Estimated by a model fitted to DFT

At the surrogate r2SCAN+rVV10 level, an orthorhombic Cr₃C₂(001)/anti-Ruddlesden-Popper Ca₄P₂O(001) stack (remark: this method failed a lab check: work of separation) shows an interfacial work of separation of 1.8 J m-2.
At the surrogate r2SCAN+rVV10 level, a tetragonal InGaSb₂(100) [zincblende (110)]/hexagonal MoTe₂(0001) stack shows an interfacial work of separation of 0.3 J m-2.
According to surrogate r2SCAN+rVV10, a bcc Mo(110)/hexagonal YB₂(10-11) stack has an interfacial work of separation of 3.5 J m-2.
At the surrogate r2SCAN+rVV10 level, a hexagonal PtSb(10-10)/cubic V₃Sb(110) stack shows an interfacial work of separation of 3.9 J m-2.
According to surrogate r2SCAN+rVV10, an orthorhombic RuAs₂(101)/cubic NaBr(100) stack has an interfacial work of separation of 0.3 J m-2.
According to surrogate r2SCAN+rVV10, a fcc Pt(110)/orthorhombic Si₂CN₄(100) stack (remark: this method failed a lab check: work of separation) has an interfacial work of separation of 1.8 J m-2.
According to surrogate r2SCAN+rVV10, a trigonal Ti₂O(10-10)/rhombohedral Ni₃S₂(10-11) stack has an interfacial work of separation of 4 J m-2.
At the surrogate r2SCAN+rVV10 level, an orthorhombic PdGe(011)/cubic PdCu₃(100) stack shows an interfacial work of separation of 2.6 J m-2.
According to surrogate r2SCAN+rVV10, Ta₂C(0001) covered by Ca(001) (remark: this method has passed no lab check, and failed one on pairs that react) has an interfacial work of separation of 2.1 J m-2.
At the surrogate r2SCAN+rVV10 level, 4H SiC(10-10) on I4/mmm Ba3In2O6(001) shows an interfacial work of separation of 1.5 J m-2.
At the surrogate r2SCAN+rVV10 level, a TaN(11-20) (P-6m2)/tetragonal TaO₂(100) stack shows an interfacial work of separation of 3.3 J m-2.
At the surrogate r2SCAN+rVV10 level, LiYF₄(101) covered by Pt(111) (remark: this method failed a lab check: a work of adhesion's change between two substrates) shows an interfacial work of separation of 0.5 J m-2.
According to surrogate r2SCAN+rVV10, a cubic V₃Si(111)/hexagonal Hf(10-11) stack has an interfacial work of separation of 4.2 J m-2.
According to surrogate r2SCAN+rVV10, an α-W(110)/rhombohedral Ni₃Se₂(10-11) stack has an interfacial work of separation of 2.8 J m-2.
At the surrogate r2SCAN+rVV10 level, Fm-3m InTe(100) on I4/mmm In(110) shows an interfacial work of separation of 0.7 J m-2.
At the surrogate r2SCAN+rVV10 level, a hexagonal Pt₂B(0001)/orthorhombic V₂C(010) stack shows an interfacial work of separation of 4.3 J m-2.
At the surrogate r2SCAN+rVV10 level, a cubic KMgF₃(100)/cubic GaSb(100) stack shows an interfacial work of separation of 0.3 J m-2.
According to surrogate r2SCAN+rVV10, a trigonal Sb₂Te(0001)/cubic MgAu(100) stack has an interfacial work of separation of 1.2 J m-2.
At the surrogate r2SCAN+rVV10 level, a L12 VIr₃(111)/tetragonal Ir₃Si(101) stack shows an interfacial work of separation of 5.7 J m-2.
According to surrogate r2SCAN+rVV10, an orthorhombic Cr₃C₂(001)/tetragonal Cu₂HgGeS₄(001) stack (remark: this method failed a lab check: work of separation) has an interfacial work of separation of 2.8 J m-2.
According to surrogate r2SCAN+rVV10, a 4H-CdBr₂(0001)/rhombohedral Bi₂Te₂Se(0001) stack has an interfacial work of separation of 0.2 J m-2.
According to surrogate r2SCAN+rVV10, a rhombohedral LaCuO₃(01-12)/cubic MnSe(100) stack (remark: this method failed a lab check: work of separation) has an interfacial work of separation of 2.2 J m-2.
At the surrogate r2SCAN+rVV10 level, R-3c CaCO3(10-14) on P63mc BeO(11-20) shows an interfacial work of separation of 1 J m-2.
At the surrogate r2SCAN+rVV10 level, Fd-3m MgAl2O4(110) on P63/mmc CaIn2P2(10-10) shows an interfacial work of separation of 0.7 J m-2.
At the surrogate r2SCAN+rVV10 level, an α-Al(111)/hexagonal YGa₂(11-20) stack shows an interfacial work of separation of 2 J m-2.
According to surrogate r2SCAN+rVV10, a hexagonal Tb(10-11)/tetragonal FeNi(100) stack has an interfacial work of separation of 3.9 J m-2.
According to surrogate r2SCAN+rVV10, a hexagonal NdGa₂(10-11)/antifluorite Li₂O(111) stack (remark: this method failed a lab check: work of separation) has an interfacial work of separation of 0.7 J m-2.
At the surrogate r2SCAN+rVV10 level, a cubic FeSi(100)/cubic CaTe(100) stack shows an interfacial work of separation of 1.5 J m-2.
At the surrogate r2SCAN+rVV10 level, Si-terminated Ti₃SiC₂(0001) covered by Cr(110) (remark: this method has passed no lab check, and failed one on pairs that react) shows an interfacial work of separation of 4.5 J m-2.
At the surrogate r2SCAN+rVV10 level, a NaCl-type ThSe(100)/hexagonal AlN(10-10) stack (remark: this method failed a lab check: work of separation) shows an interfacial work of separation of 1.5 J m-2.
At the surrogate r2SCAN+rVV10 level, a CrB-type TaB(001)/trigonal SiTe₂(01-11) stack shows an interfacial work of separation of 2.6 J m-2.
At the surrogate r2SCAN+rVV10 level, a B20 PdGa(100)/cubic Ag₂O(100) stack (remark: this method failed a lab check: work of separation) shows an interfacial work of separation of 2.6 J m-2.